Output of a DFT surrogate for materials that may not exist (not calculations).

According to ML-r2SCAN+rVV10, ordered CsNa1.5Li0.5PbBr5 (Cmcm) has a formation energy of -1.60 eV/atom. At the ML model of a dielectric-dependent hybrid+SOC level, β-AlGaO3/β-(Al0.75In0.25)2O3 grown on β-Ga2O3(010) (remark: this method failed a lab check) shows a conduction-band edge of β-Al1.5In0.5O3 above that of β-AlGaO3 of -0.29 eV.